All results below come from a machine-learned surrogate that estimates what the named method would give; none is a calculation or measurement. Some random noise has been added.

Checked the ML-estimated DFT (r2SCAN) segregation energy (dopant energy at the best interface site minus that inside the semiconductor) for N occupying one Ge site at the plane of contact between ScSi (CrB type) and Ge(100) (remark: an idealized interface) and got about -3.30 eV.
Estimated segregation energy for one Al atom in place of a host Ge atom at the buried interface of Pb-covered Ge(100) (remark: an idealized interface) (ML-estimated DFT (r2SCAN)): -0.10 eV.
The segregation energy per atom (most stable interface position minus a position inside the semiconductor) that ML-estimated DFT (r2SCAN) assigns to an extra Fe atom between lattice sites sitting between the Sc film and the Si(100) surface (remark: an idealized interface) is -2.1 eV.
With the ML-estimated DFT (r2SCAN) functional, the interface segregation energy for interstitial Sc where Ag meets Ge(111) (remark: an idealized interface) works out to -1.35 eV.
Using ML-estimated DFT (r2SCAN), we find that the energy of segregation (dopant at the optimal interface site minus dopant in the semiconductor) for one S atom in an interstitial position where a-Lu2O3 meets Ge(100) (remark: an idealized interface; a learned potential made the glass) is -2.0 eV.
We report the ML-estimated DFT (r2SCAN) interface segregation energy (lowest-energy interface site minus semiconductor bulk site) for the TiAl2/Si(100) interface with the vanadium interstitial (remark: an idealized interface) as about -1.8 eV.
Here the segregation energy (final minus initial energy as the dopant leaves the semiconductor interior for the best interface site) for the W interstitial at the Si(110) face beneath a layer of IrSi (remark: an idealized interface) is given by ML-estimated DFT (r2SCAN) as -1.9 eV.
With ML-estimated DFT (r2SCAN), the segregation energy (best interface site versus semiconductor bulk, negative values favour pile-up) for C on the Si sublattice at the interface of Si(100) with an overlayer of Ta2Si (remark: an idealized interface) is about -0.7 eV.
For a system consisting of an interstitial Li atom at the junction of Zr2Cu (relaxed from COD 1524981) and Si(100) (remark: an idealized interface), the ML-estimated DFT (r2SCAN) bulk-to-interface transfer energy (dopant energy at the best interface site minus that in the semiconductor) is -0.5 eV.
The bulk-to-interface transfer energy (dopant energy at the best interface site minus that in the semiconductor) for a single Na interstitial at the boundary between Ge(111) and a film of La (remark: an idealized interface), according to ML-estimated DFT (r2SCAN), is -1.50 eV.
We consider the a-Y2Zr2O7/Si3Ge(001) interface with the N_i defect (remark: an idealized interface; a learned potential made the glass), for which the ML-estimated DFT (r2SCAN) interfacial segregation energy (energy at the preferred interface site, taking the semiconductor interior as zero) is about -1.0 eV.
If you need the best-site segregation energy (interface minus semiconductor interior) for one Zr atom in an interstitial position placed at the Lu-on-Si(110) interface (remark: an idealized interface), ML-estimated DFT (r2SCAN) gives -2.4 eV.
With exchange and correlation described by ML-estimated DFT (r2SCAN), the segregation energy (best interface site versus semiconductor bulk, negative values favour pile-up) for the Au_i defect placed at the Ru2Si (Co2Si type)-on-SiGe(110) interface (remark: an idealized interface) is -2.0 eV.
